ML-DFT-r2SCAN gives Ba3Ca3P4Se16 in P-1 an ε_elec from r2SCAN of 5.6.
ML-r²SCAN+U and HSE06 gives GaSiAsO5 in R-3m a high-frequency relative permittivity of 3.0.
ML-DFT-r2SCAN predicts that Cd10(O2)(PO4)6 in P1 has an ε_elec from r2SCAN of 3.3.
ML-DFT-HSE06 predicts that CuAs2F12 in I4/m has a high-frequency relative permittivity of 2.1.
ML-r²SCAN+rVV10 and HSE06 predicts that SnC2Se2O6F6 in P-1 has a high-frequency relative permittivity of 2.5.
ML-DFT-HSE06 predicts that Sc4Te3S4 in C2/m has a high-frequency relative permittivity of 9.
ML-r²SCAN and r²SCAN+rVV10 predicts that Tl2Te3 in Cmc21 has a high-frequency relative permittivity of 16.
ML-r²SCAN and r²SCAN+rVV10 gives K6NpSeI5Br4 in I41/amd a high-frequency relative permittivity of 3.4.
ML-DFT-HSE06 gives K3BSe3 in P21/m a high-frequency relative permittivity of 3.4.
ML-DFT-r2SCAN predicts that TlBaBiMoO6 in R3 has an ε_elec from r2SCAN of 6.1.
ML-DFT-HSE06 predicts that Ag2ZnF4 in Pbam has a high-frequency relative permittivity of 2.9.
ML-HSE06, on the structure from r²SCAN predicts that K2LiRh3F12 in R-3m has an electronic contribution to the relative permittivity at the HSE06 level of 2.5.